These calculated values have been blurred a little, so none is exact.

For the F–vacancy pair moving on the O sublattice in HfO<sub>2</sub> (P2<sub>1</sub>/c, monoclinic, monoclinic, charge state +1), the highest solute-jump saddle-point energy E<sub>sp</sub> at the approximate r²SCAN level of theory is 2.08 eV.
Approximate HSE predicts the highest solute-jump saddle-point energy E<sub>sp</sub> for the Si–vacancy pair moving on the Hf sublattice in HfO<sub>2</sub> (Pca2<sub>1</sub>, orthorhombic, polar orthorhombic, charge state -4) to be about 2.5 eV.
Going by approximate HSE, the highest solute-jump saddle-point energy E<sub>sp</sub> for N migration by the vacancy mechanism in HfO2 (P21/c, monoclinic, on O's site, paired with a vacancy of O, charge +1) should be 2.3 eV.
Question: For the As–vacancy pair moving on the N sublattice in BN (P6<sub>3</sub>/mmc, hexagonal, hexagonal, charge state +1), what is the highest solute-jump saddle-point energy E<sub>sp</sub> in approximate HSE? Answer: about 3.76 eV.
For the N–vacancy pair moving on the O sublattice in BeO (P6<sub>3</sub>mc, hexagonal, wurtzite, charge state +1), approximate HSE gives the highest solute-jump saddle-point energy E<sub>sp</sub> as about 2.46 eV.
The highest solute-jump saddle-point energy E<sub>sp</sub> for the Re–vacancy pair moving on the Al sublattice in Al (Fm-3m, cubic, fcc) (remark: The lowest form has the vacancy as far from the guest as the definition allows, so they may repel, and be kept together only by the definition), according to approximate r²SCAN, is 3.0 eV.
What does approximate r²SCAN give for the highest solute-jump saddle-point energy E<sub>sp</sub> of the F–vacancy pair moving on the O sublattice in SnO<sub>2</sub> (P4<sub>2</sub>/mnm, tetragonal, rutile, charge state +1) (remark: The lowest form has the vacancy as far from the guest as the definition allows, so they may repel, and be kept together only by the definition; In r2SCAN, at the highest saddle, a mostly filled level lies 0.13 eV above the host's conduction edge, so with that method's gap the defect may not hold this charge there)? about 2.29 eV.
Within the approximate r²SCAN approximation, the highest solute-jump saddle-point energy E<sub>sp</sub> for the Au–vacancy pair moving on the Nb sublattice in Nb (Im-3m, cubic, bcc) takes the value about 1.21 eV.
In this work, the highest solute-jump saddle-point energy E<sub>sp</sub> for the Mg–vacancy pair moving on the Ti sublattice in TiC (Fm-3m, cubic, rock-salt) (remark: The search reached its limit of time before it had tried every likely hop, so a lower path is likelier than usual; In r2SCAN the search met a form with two or more host atoms on other elements' sites, 3.7 eV under the path's top; The C atoms round a vacancy of Ti can bond to each other in many ways, of which a search meets only some) at the approximate r²SCAN level is about 4.84 eV.
Approximate HSE | F migration by the vacancy mechanism in Ga2O3 (C2/m, β-phase, on O's site, paired with a vacancy of O, charge +1) | highest solute-jump saddle-point energy E<sub>sp</sub> | 3.53 eV
Question: For the Cl–vacancy pair moving on the O sublattice in AlLaO<sub>3</sub> (R-3c, rhombohedral, rhombohedral, charge state +1) (remark: The final single points moved r2SCAN's barrier by +0.20 eV, so it depends on the k-points, or on which electronic state a run finds), what is the highest solute-jump saddle-point energy E<sub>sp</sub> in approximate HSE? Answer: 3.37 eV.
The approximate r²SCAN highest solute-jump saddle-point energy E<sub>sp</sub> for the Se–vacancy pair moving on the Te sublattice in ZnTe (F-43m, cubic, zinc-blende, charge state 0) is 1.34 eV.
